Formula, Space group, Theory, Reflectance (450 nm) [%]
Rh₂AlCrO₈, Cmmm, ML-r2SCAN, 26
CrSiTe₂F, P4/mmm, ML-r2SCAN, 41
TiCrB3, I-43m, ML-r2SCAN, 49
SbSi₂Po₂, I4/mmm, ML-r2SCAN, 59
CaTbCuAu, C2/m, ML-r2SCAN, 46
CeCuGe2, Cmcm, ML-r2SCAN, 49
Sr₂Cu₃AgAs₄, P4̄m2, ML-r2SCAN, 37
V3W2B6, Cmmm, ML-r2SCAN, 48
La2Pt4GaSb3, P-4m2, ML-r2SCAN, 45
GaBi2, I4122, ML-r2SCAN+rVV10, 67
Zr3TiGa6Ni8Pt6, Fddd, ML-r2SCAN, 52
Sr₂Zn₂In, Cmmm, ML-r2SCAN, 51
Mn2Zn3Ga, P-31m, ML-r2SCAN, 53
Y₁₀Al₂Ga₁₅Cu₆, P4/mmm, ML-r2SCAN, 55
Sr₅Mg₂Sc₅Zn₂Ge₂, R3m, ML-r2SCAN, 46
SiCoNi₂, P4/mmm, ML-r2SCAN, 60
ScRhGa₅, P4/mmm, ML-r2SCAN, 55
LaSn₂Pb, P6̄m2, ML-r2SCAN, 64
Ba3In2Cu4Ni3Ir2, P3m1, ML-r2SCAN, 49
Ba₂AgSb₃, Fmmm, ML-r2SCAN+rVV10, 43
Sc₃Pd₂, P4/mbm, ML-r2SCAN, 40
Ti₇GaN₂, Fm3̄m, ML-r2SCAN, 51
PdAgTl, P6₃/mmc, ML-r2SCAN+rVV10, 49
Ca₃Cu₄Ag₃Ge₅, P4/nmm, ML-r2SCAN, 35